Surrogate-model predictions for possibly hypothetical materials (not calculations).

formula & symmetry & functional & remark & estimated least direct gap [eV] \\
\hline
Ba5Hg3O12F & P63/m & ML-r2SCAN+U & - & 0.5 \\
CuHg2AlS4 & I-42m & ML-r2SCAN & - & 0.5 \\
AlGe2As & I-42d & ML-HSE06 & - & 1.3 \\
NaS2N3 & Cmc21 & ML-HSE06+D3 & - & 4.3 \\
CaCuPuTe3 & Cmcm & ML-HSE06 & - & 1.0 \\
Mg4CaO5 & I4/m & ML-r2SCAN & - & 5.2 \\
NaAuTe & Cmcm & ML-r2SCAN & - & 1.6 \\
NaAgAl2F8 & Amm2 & ML-HSE06 & - & 5.1 \\
Cd2Y3IrSe8 & R-3m & ML-HSE06 & - & 1.6 \\
Ca2Be3GeSi4N10 & Pmc21 & ML-HSE06 & - & 4.9 \\
Fr2Mg2CoHgO6 & P-1 & ML-r2SCAN+U & - & 1.8 \\
TlYSF6 & P312 & ML-r2SCAN+rVV10 & - & 4.3 \\
Rb3LiPu2S6 & C2/m & ML-r2SCAN+rVV10 & - & 0.7 \\
K2HgSe & Fm-3m & ML-HSE06 & - & 2.6 \\
Nd2Zr3O8Cl2 & Pbcn & ML-HSE06 & 4f levels left out & 5.8 \\
Au3ScSe6 & P-1 & ML-r2SCAN & - & 0.7 \\
Ca3MgZnP2S2 & P21 & ML-r2SCAN & - & 1.8 \\
Bi2ZnPtO6 & P21/c & ML-HSE06 & - & 2.5 \\
Na3AsPu2S6 & C2/m & ML-r2SCAN & - & 0.7 \\
Na4TeO5 & P63/mmc & ML-HSE06 & - & 3.6 \\
K4NaLiAl2H12 & P3m1 & ML-HSE06 & - & 4.4 \\
KHfMnCrO6 & Imma & ML-HSE06 & - & 2.7 \\
Eu2YWO6 & R3 & ML-HSE06 & - & 0.8 \\
SrY2(SeO3)4 & P-1 & ML-r2SCANh & - & 5.6 \\
YAg2CuHf2O6 & C2/m & ML-HSE06 & - & 2.9 \\
CaLaMgAl2Si3O12(OAg) & P21/m & ML-r2SCAN & - & 3.7 \\
RbPuTeS & P21/m & ML-r2SCAN+rVV10 & - & 0.6 \\
Ba2OTe & Cmc21 & ML-HSE06 & - & 2.7 \\
Ra2MnOsO6 & R-3m & ML-r2SCAN+U & - & 0.7 \\
Ac2GeS5 & P3 & ML-r2SCAN+rVV10 & - & 2.3 \\
Sr6SiGe2Te4S8 & Cmmm & ML-HSE06 & - & 1.8 \\
HgTiCl6 & P-31c & ML-HSE06 & - & 3.3 \\